ML-DFT-r2SCAN predicts that Ba2VOsO6 [I4/mmm] has a 12 component of the elastic stiffness tensor in Voigt notation of 102 GPa.
ML-r2SCAN+rVV10 gives C16H8Br3Cu2N4O4Se4 [P-1] a 12 component of the elastic stiffness tensor in Voigt notation of 12 GPa.
ML-DFT-r2SCAN gives Cu15SiNi22RuW7 [P-4m2] a 12 component of the elastic stiffness tensor in Voigt notation of 146 GPa.
ML-DFT-r2SCAN predicts that Al3NiPd2Ga3 [P-62m, #189] has a 12 component of the elastic stiffness tensor in Voigt notation of 110 GPa.
ML-DFT-r2SCAN gives Ir2GeP2 [Cmcm, #63] a 12 component of the elastic stiffness tensor in Voigt notation of 140 GPa.
ML-r2SCAN+rVV10 gives SnAs2Se3S3 [P21/c] a 12 component of the elastic stiffness tensor in Voigt notation of 11 GPa.
ML-DFT-r2SCAN gives PdNiO2 [C2/m] a 12 component of the elastic stiffness tensor in Voigt notation of 105 GPa.
ML-DFT-r2SCAN gives TaWO6 [Fm-3m, #225] a 12 component of the elastic stiffness tensor in Voigt notation of 70 GPa.
ML-DFT-r2SCAN gives Y3Zr6PdAu2 [Cmcm, #63] a 12 component of the elastic stiffness tensor in Voigt notation of 63 GPa.
ML-DFT-r2SCAN gives TiFeIrGa [I-4m2] a 12 component of the elastic stiffness tensor in Voigt notation of 127 GPa.
ML-DFT-r2SCAN gives VRhIr2 [Ama2, #40] a 12 component of the elastic stiffness tensor in Voigt notation of 181 GPa.
ML-DFT-r2SCAN gives Ca3Ag3Au2 [P-62m, #189] a 12 component of the elastic stiffness tensor in Voigt notation of 48 GPa.
ML-DFT-r2SCAN predicts that CrIrTe [Cmcm] has a 12 component of the elastic stiffness tensor in Voigt notation of 28 GPa.
ML-DFT-r2SCAN gives GdRu4B4 [I4_1/acd, #142] a 12 component of the elastic stiffness tensor in Voigt notation of 168 GPa.
ML-DFT-r2SCAN predicts that TbAsS [Pnma, #62] has a 12 component of the elastic stiffness tensor in Voigt notation of 39 GPa.
ML-DFT-r2SCAN predicts that N4ZnAl [C2/m, #12] has a 12 component of the elastic stiffness tensor in Voigt notation of 61 GPa.
ML-DFT-r2SCAN predicts that Ca2YPt9 [R-3m, #166] has a 12 component of the elastic stiffness tensor in Voigt notation of 133 GPa.
ML-DFT-r2SCAN gives Ag3ZrAl2 [P4/mmm, #123] a 12 component of the elastic stiffness tensor in Voigt notation of 89 GPa.
ML-DFT-r2SCAN predicts that La2Ti3Ni8Ir3 [Pm] has a 12 component of the elastic stiffness tensor in Voigt notation of 126 GPa.
ML-DFT-r2SCAN gives KNa2SbS3 [P-1, #2] a 12 component of the elastic stiffness tensor in Voigt notation of 13 GPa.
ML-DFT-r2SCAN predicts that SrCaYBiO6 [Cmc2_1, #36] has a 12 component of the elastic stiffness tensor in Voigt notation of 79 GPa.
ML-DFT-r2SCAN gives CaIrSi [P-6m2, #187] a 12 component of the elastic stiffness tensor in Voigt notation of 114 GPa.
ML-DFT-r2SCAN gives Na2SrTiB2F14 [P2_1/c, #14] a 12 component of the elastic stiffness tensor in Voigt notation of 22 GPa.
ML-DFT-r2SCAN predicts that Y2MgFe3Pd8Rh2 [R3m, #160] has a 12 component of the elastic stiffness tensor in Voigt notation of 114 GPa.